Machine-learning estimates, not calculations

ZrW2(111) on top of Zn(0001)
functional: ML-estimated r2SCAN+rVV10
ideal work of separation (W_sep): 3.4 J/m²

NbB2(0001) on top of Ni3B(010)
functional: ML-estimated r2SCAN+rVV10
ideal work of separation (W_sep): 5.6 J/m²